compound & symmetry & system & method & remark & result \\
\hline
Ni5Al6O14 & P-1 & - & ML-hybrid DFT (HSE06) & - & estimated VBM–CBM gap 4.79 eV \\
AgAuF$_{4}$ & #70 & - & ML-hybrid DFT (HSE06) & - & high-frequency dielectric constant ε$_{∞}$ 3.02 \\
ordered Sc$_{2}$Se$_{0.5}$S$_{2.5}$ & #8 & - & ML-DFT (r2SCAN) & - & formation energy per atom -2.13 eV per atom \\
Na$_{16}$Ca$_{7}$CdO$_{32}$ & #122 & - & ML-DFT (r2SCAN) & without LO-TO splitting & maximum zone-center phonon frequency (no LO-TO splitting) 905 cm-1 \\
Sr$_{0.5}$Ba$_{0.5}$TiO$_{3}$–SrTiO$_{3}$ heterointerface grown on NdScO$_{3}$(001) & - & - & an ML model of a dielectric-dependent hybrid + SOC & this method failed a lab check & CBM of SrTiO$_{3}$ relative to Ba$_{0.5}$Sr$_{0.5}$TiO$_{3}$ 0.09 eV \\
Ba$_{3}$Sr$_{4}$Lu$_{3}$CuPd & #113 & - & ML-DFT (r2SCAN) & - & formation energy per atom -0.09 eV per atom \\
Li$_{2}$B$_{10}$H$_{10}$ & #181 & - & ML-DFT (r2SCAN) & - & hole effective mass 10.1 m_e \\
HfNiC$_{2}$ & #38 & - & ML-DFT (r2SCAN) & - & estimated VBM–CBM gap 0.00 eV \\
TaSn$_{2}$/Si(001) metal-semiconductor junction & - & - & ML-r²SCAN with HSE06 band edges & this method failed a lab check & φ$_{Bn}$ 0.53 eV \\
LaY$_{7}$O$_{12}$ & #15 & Ba incorporated on the Y sublattice ($\mathrm{Ba_{Y}}$), Δμ at the growth limit of lowest defect ΔH$_{f}$ & ML-r²SCAN with HSE06 band edges & further charges may be stable & energy of defect formation with the Fermi level at the gap centre 0.83 eV \\
SrBi$_{2}$Ta$_{2}$O$_{9}$(100)/MgO(100) heterojunction & - & - & ML-r²SCAN+rVV10 with HSE06 band edges & - & VBM of SrBi$_{2}$Ta$_{2}$O$_{9}$ relative to MgO -0.28 eV \\
Sm$_{3}$Rh$_{4}$As$_{4}$ & #71 & neutral vacancy on the Rh sublattice ($\mathrm{V_{Rh}}$), under rhodium-rich conditions & ML-DFT (r2SCAN) & - & defect formation enthalpy ΔH$_{f}$ 0.87 eV \\
CaTi4Ge3O12 & R-3 & - & ML-r²SCAN+rVV10 & - & estimated VBM–CBM gap 1.57 eV \\
Na3Ba2TeO6 & R3 & - & ML-hybrid DFT (HSE06) & - & estimated VBM–CBM gap 1.38 eV \\
amorphous Fe oxynitride with 38% N & - & - & ML-r²SCAN with HSE06's shift & a learned potential made the glass; this method failed a lab check & estimated Tauc bandgap E$_{g}$ 2.98 eV \\
V$_{2}$GaC(0001) on top of TiO$_{2}$(110) [P4$_{2}$/mnm] & - & - & ML-r²SCAN+rVV10 with HSE06 band edges & this method failed a lab check & φ$_{Bn}$ 0.35 eV \\
KPb2MgZnV3O12 & P-1 & - & ML-r²SCAN+U & - & electron band mass 5.3 m_e \\
Sn2O(VO4)2 & C2/m & - & ML-DFT (r2SCAN) & - & electron band mass 3.5 m_e \\
ordered Sr$_{0.5}$Ca$_{0.5}$O(10$\bar{1}$4) slab & #166 & - & ML-DFT (r2SCAN) & - & γ$_{surf}$ 0.65 J m-2 \\
BaRhIn$_{2}$Al & #166 & - & ML-DFT (r2SCAN) & - & bulk modulus K 58 GPa \\
Lu$_{4}$B$_{3}$C$_{4}$ & #12 & - & ML-DFT (r2SCAN) & - & estimated VBM–CBM gap 0.00 eV \\
PbSF(111) slab & #12 & - & ML-DFT (r2SCAN) & - & γ$_{surf}$ 0.25 J m-2 \\
Fe$_{4}$N(100) on top of SrSiO$_{3}$(11$\bar{1}$) & - & - & ML-r²SCAN+rVV10 with HSE06 band edges & this method failed a lab check & φ$_{Bn}$ 1.74 eV \\
amorphous Mg48Si32Sb20 oxide & - & - & ML-r²SCAN+rVV10 & a learned potential made the glass & modulus of elasticity in tension 100 GPa \\
Li$_{2}$RbNpSe$_{4}$ & #10 & - & ML-hybrid DFT (HSE06) & - & estimated VBM–CBM gap 0.94 eV \\
MgSe–Ga$_{0.8125}$Al$_{0.1875}$Sb heterointerface grown on ZnTe(001) & - & - & ML-HSE06 + SOC & this method failed a lab check & CBM of Al$_{0.1875}$Ga$_{0.8125}$Sb relative to MgSe -0.09 eV \\
monolayer HfS2 on Sb(0001) & - & - & ML-r²SCAN+rVV10 & - & unrelaxed work of separation W$_{sep}$ 0.25 J m-2 \\
Ba$_{2}$PtSi(20$\bar{2}$5) slab & #160 & - & ML-DFT (r2SCAN) & - & γ$_{surf}$ 0.42 J m-2 \\
GaN–In$_{0.1875}$Al$_{0.4375}$Ga$_{0.375}$N heterointerface grown on In$_{0.125}$Al$_{0.875}$N(0001) & - & - & ML-HSE06 + SOC & this method failed a lab check & CBM of In$_{0.1875}$Al$_{0.4375}$Ga$_{0.375}$N relative to GaN -0.07 eV \\
face-centered cubic Pt & - & Rh at infinite dilution & ML-DFT (r2SCAN) & - & ΔH$_{sol}$ (elemental solute reference) -0.20 eV \\
Au$_{5}$Zn$_{7}$ & #12 & - & ML-DFT (r2SCAN) & - & estimated VBM–CBM gap 0.00 eV \\
C$_{8}$H$_{16}$N$_{2}$NiS$_{2}$(010) slab & #15 & from the bulk band edges & ML-DFT (r2SCAN) & - & VBM depth below vacuum 4.49 eV \\